# Approximate values from a learned model for known or invented materials (not first-principles results)

We ran ML-DFT-r2SCAN on a (0001)-oriented surface of rhombohedral Zr3Cu2 (space group R-3m, #166) and found that its hydrogen adsorption energy calculated with the r²SCAN functional is -1.0 eV.
We ran ML-DFT-HSE06 on trigonal Ba3PaTa5O18 (space group P321, #150) and found that its electronic dielectric constant is 3.7.
We ran ML-r²SCAN+rVV10 on Nb4Al2Ga2C3 (space group C2/m) and found that its enthalpy of formation is -0.5 eV/atom.
When neutral v(Au) in monoclinic V2MoAu (space group P21, #4) (Au-rich) is calculated with ML-DFT-r2SCAN, the ΔEf is 2.4 eV.
We ran ML-r²SCAN+rVV10 on a-Sr0.67B0.33O0.819N0.231 (remark: a learned potential made the glass) and found that its Young's modulus of elasticity is 51 GPa.
We ran ML-r²SCAN+U on triclinic W3Si2O13 (space group P-1, #2) (remark: without LO-TO splitting) and found that its highest-frequency Γ mode without LO–TO splitting is 1171 cm⁻¹.
We ran ML-DFT-r2SCAN on largely disordered Al3Pt on a-Al2O3, with 4.5 interfacial O atoms per nm² (remark: a learned potential made the glass; this method failed a lab check) and found that its effective gate work function φm,eff is 3.6 eV.
We ran ML-r²SCAN+rVV10 on Os (0001) in contact with NbN (001) (remark: this method failed a lab check) and found that its interfacial work of separation is 3.5 J m⁻².
When Fm-3m Ar(110) on I-42d AgInTe2(001) is calculated with ML-r²SCAN+rVV10 with HSE06 band edges, the valence band offset Ev(Ar) − Ev(AgInTe2) is -5.3 eV.
We ran ML-r²SCAN+rVV10 on a CuCl (110)/BaSb2O6 (10-11) stack (remark: this method failed a lab check) and found that its interfacial work of separation is 0.6 J m⁻².
We ran ML-DFT-HSE06 on a (3 3 1)-oriented surface of cubic HgF2 (space group Fm-3m, #225) (from the bulk band edges) and found that its E_vac − E_VBM is 9.0 eV.
We ran ML-r²SCAN+U on monoclinic ordered Cs1.5K1.5NiO4 (space group P21/c, #14) and found that its effective mass of electrons is 26 m_0.
We ran ML-DFT-r2SCAN on cubic MgBeSeS (space group F-43m, #216) and found that its static dielectric constant is 7.
When the (110) surface of Pb3Ru3O10 (space group P23) is calculated with ML-DFT-r2SCAN, the electron work function is 5.0 eV.
We ran ML-r²SCAN+U+rVV10 on BaMn(PO4)2 (space group P-3) and found that its predicted Eg is 2.4 eV.
When a-Al0.38Hf0.37Zr0.25O1.316N0.329 is calculated with ML-r²SCAN+rVV10 (remark: a learned potential made the glass), the E_form is -3.1 eV/atom.
We ran an ML model of a dielectric-dependent hybrid + SOC on LaScO3/SrHf0.25Ti0.75O3 on SrSnO3(001) (remark: this method failed a lab check) and found that its valence band offset Ev(LaScO3) − Ev(SrHf0.25Ti0.75O3) is -0.2 eV.
When orthorhombic GaAsHBr (space group Pmn21, #31) is calculated with ML-r²SCAN+rVV10, the enthalpy of formation is -0.4 eV/atom.
When a-Ge17Sb63S20 (at.%) is calculated with an ML model of a learned potential, the ρ is 5.3 g/cm³.
When a-(Ta2O5)0.852(BaO)0.148 is calculated with ML-DFT-r2SCAN (remark: a learned potential made the glass), the static dielectric constant is 19.
When Li(Zn) in tetragonal ordered Mg0.4Zn0.6Se0.2S0.8 (space group I-4m2, #119) is calculated with ML-r²SCAN with HSE06 band edges (remark: further charges may be stable), the acceptor ionization energy (0/-) is 0.7 eV.
We ran ML-DFT-r2SCAN on Sc2MnPdC (space group P4/mmm) and found that its predicted Eg is 0.0 eV.
We ran ML-r²SCAN with HSE06's shift on a-Al0.58Zr0.31Si0.11O1.308N0.268 (remark: a learned potential made the glass; this method failed a lab check) and found that its predicted Tauc bandgap Eg is 4.4 eV.
We ran ML-r²SCAN with HSE06 band edges on Y5Sn3 on ZnS(110) (remark: this method failed a lab check) and found that its n-type SBH is 0.8 eV.
We ran ML-DFT-r2SCAN on a (0 0 1)-oriented surface of tetragonal AgAl3As2Se2 (space group P-4m2, #115) and found that its E_vac − E_VBM is 5.4 eV.
We ran ML-DFT-r2SCAN on Si and Ag on each other's sites in hexagonal HfAgSi (space group P-6m2, #187) (charge: 0) and found that its formation energy of a close antisite pair is 0.6 eV.
We ran ML-r²SCAN+rVV10 on monoclinic BaYInS4 (space group P21/m, #11) and found that its enthalpy of formation is -1.8 eV/atom.
When orthorhombic TaZn (space group Cmmm, #65) is calculated with ML-DFT-r2SCAN, the ωp is 5.7 eV.
We ran ML-DFT-r2SCAN on orthorhombic SrLaGa8Cu3Pd3 (space group Amm2, #38) and found that its enthalpy of formation is -0.5 eV/atom.
We ran ML-r²SCAN+rVV10 on the HfN (100)–monolayer PdS2 interface and found that its work of adhesion W_adh for rigid separation is 3.6 J m⁻².
When monoclinic BaYCu8S8 (space group Cm, #8) is calculated with ML-DFT-r2SCAN (remark: without LO-TO splitting), the highest-frequency Γ mode without LO–TO splitting is 376 cm⁻¹.
We ran ML-DFT-r2SCAN on Cu3Ta7O19 (space group I4/mmm) and found that its ion-clamped dielectric constant (r²SCAN) is 6.1.